Task: estimate the ML-HSE06+SOC result for the junction between Si1−xGex (x = 0.4375) and InxGa1−xAs (x = 0.375) on GaAs(110) (remark: this method failed a lab check).
Answer: hole barrier from the first layer into the second 0.00 eV